Surrogate-model predictions

formula & method & remark & interfacial work of separation [J/m^2] \\
\hline
Ni3B(001) (Pnma) on Hf(10-10) (P6_3/mmc) & ML-predicted r2SCAN+rVV10 & - & 6.04 \\
Rh(001) on NbC(110) (rock salt structure) & ML-predicted r2SCAN+rVV10 & this method has passed no lab check, and failed one on pairs that react & 5.14 \\
C2/c Nb2O5(001) on Pnma PbBr2(101) & ML-predicted r2SCAN+rVV10 & - & 0.43 \\
P63/mmc PdTe(10-10) on Fd-3m YNi2(110) & ML-predicted r2SCAN+rVV10 & - & 2.67 \\
TbTe(100) (Fm-3m) on ZrO2(100) (Pca2_1) & ML-predicted r2SCAN+rVV10 & this method failed a lab check: work of separation & 1.06 \\
Cr3C2(100) (Pnma) on ScRh3(110) (Pm-3m) & ML-predicted r2SCAN+rVV10 & - & 4.95 \\
Sb2AsS2(20-1) (C2/m) on SrO(100) (Fm-3m) & ML-predicted r2SCAN+rVV10 & - & 0.52 \\
NbGe2(10-10) (P6_222) on TaAs(001) (I4_1md) & ML-predicted r2SCAN+rVV10 & - & 4.03 \\